# Approximate values from a learned model for possibly hypothetical materials (not calculations)

ML-r²SCAN predicts that GaN(10-10) covered by ZrSi2 has an energy per unit interface area of 0.8 J/m². ML-r²SCAN predicts that intermetallic BaPd4Cu [I4/mmm, tetragonal] has a modulus of rigidity of 35 GPa.